Machine-learning estimates, not calculations

Within ML-estimated r²SCAN+rVV10, Cmcm NiB(010) on P4mm PbTiO3(100) (remark: this method failed a lab check: work of separation) is found to have a work of separation W_sep of 1.19 J/m^2.
Within ML-estimated r²SCAN+rVV10, the rock-salt ErAs(100)/bcc Na(110) interface is found to have a work of separation W_sep of 0.71 J/m^2.
I4/mmm TiGa3(001) on Fm-3m PtIn2(111) was studied in ML-estimated r²SCAN+rVV10, where its work of separation W_sep equals 1.96 J/m^2.
the orthorhombic SrSi6N8(100)/orthorhombic Si2N2O(010) interface was studied in ML-estimated r²SCAN+rVV10, where its work of separation W_sep equals 5.1 J/m^2.
the orthorhombic MgTe2O5(001)/cubic InP(110) interface was studied in ML-estimated r²SCAN+rVV10, where its work of separation W_sep equals 0.44 J/m^2.
Within ML-estimated r²SCAN+rVV10, the fluorite CaF2(111)/cuprite Cu2O(111) interface is found to have a work of separation W_sep of 0.8 J/m^2.
the cubic LaSb(100)/half-Heusler DyNiSb(110) interface was studied in ML-estimated r²SCAN+rVV10 (remark: this method failed a lab check: work of separation), where its work of separation W_sep equals 1.3 J/m^2.
the rhombohedral Ge4As2Te7(0001)/rhombohedral LaAlO3(0001) interface was studied in ML-estimated r²SCAN+rVV10, where its work of separation W_sep equals 0.31 J/m^2.